Estimated by a model fitted to DFT

Within estimated r2SCAN, Na_Al + V_Al complex in the -5 charge state in Al2O3 [R-3c] (corundum) is found to have a migration energy of 2.5 eV.

The interstitial P atom [+1] in GeO2 (α-quartz) was studied in ML-predicted HSE06, where its diffusion barrier equals 1.36 eV.